Output of a DFT surrogate for materials that may not exist (not simulated directly)

Calculations on In1 Pt2 (C2/m, monoclinic) with ML-DFT-r2SCAN yield an unscreened plasma frequency of 4.97 eV.

Calculations on La3 S7 Sc2 (Cm, monoclinic) with ML-DFT-r2SCAN yield an unscreened plasma frequency of 1.66 eV.